Wherever a method is named below, the value is a machine-learned estimate of what it would give, not a calculation or measurement. Some random noise has been added.

For Bi on Ga's site next to interstitial Ag in zinc-blende GaP (F-43m), the E_bind (neutral defects, positive means attraction) at the ML-predicted HSE06 level of theory is about 0.38 eV.
Here the pairing energy (isolated neutral defects minus neutral pair, positive if bound) for an adsorbed Ti atom paired with a single Br atom replacing S at nearest-neighbour distance in ML tungsten disulfide is given by ML-predicted HSE06 as 3.79 eV.
The ML-predicted HSE06 binding energy Eb (energy cost of separating the pair) for neutral pair from neutral constituents for the complex formed by a silver atom occupying a boron lattice site and a bismuth atom occupying a nitrogen lattice site in hexagonal BN is about 4.82 eV.
This section concerns a nearest-neighbor Si_Al–Cr_i pair in corundum (Al2O3), whose binding energy (positive if they attract) (between neutral defects) in ML-predicted HSE06 is 0.8 eV.
The pair dissociation energy (energy needed to split the neutral pair into isolated neutral defects) obtained with ML-predicted HSE06 for one Sb atom in place of a host W atom and As occupying one W site side by side in ML tungsten disulfide is 0.9 eV.
The binding energy (positive if they attract) (between neutral defects) for the Fe_{i}–v_{Zn} center in zinc oxide, according to ML-predicted HSE06, is 6.0 eV.
The binding energy (positive if they attract) (between neutral defects) that ML-predicted HSE06 assigns to Na at an interstitial site paired with Fe at an interstitial site (Na(i)–Fe(i)) in ZnTe (F-43m, No. 216) is 0.6 eV.
We consider an In$_{Sr}$-Cl$_{i}$ pair in tetragonal SrTiO$_{3}$, for which the ML-predicted HSE06 E$_{b}$ for neutral defects (positive means attraction) is 4.42 eV.
Question: For a vacancy of Y next to Co on Y's site in cubic Y2O3 (Ia-3), what is the complex binding energy for neutral pair from neutral constituents (energy released on pairing) in ML-predicted HSE06? Answer: 0.7 eV.
Question: For a defect pair of Mn at an interstitial site and Mn at an interstitial site in θ-Al2O3, what is the association energy (energy cost of separating the pair) for neutral defects in ML-predicted HSE06? Answer: 2.6 eV.
In the ML-predicted HSE06 description of Si on Al's site next to Zr on Al's site in α-Al2O3 (R-3c), the E_b (neutral pair from neutral constituents, > 0 is attractive) is 0.6 eV.
What does ML-predicted HSE06 give for the binding energy (positive if they attract) (between neutral defects) of a vacancy of Zn next to Cu on Zn's site in zinc-blende ZnSe (F-43m)? 0.06 eV.
Note that the ML-predicted HSE06 binding energy of the complex (neutral defects, positive means attraction) for the As(B)-Cuᵢ associate in h-boron nitride (P6₃/mmc) is 2.4 eV.
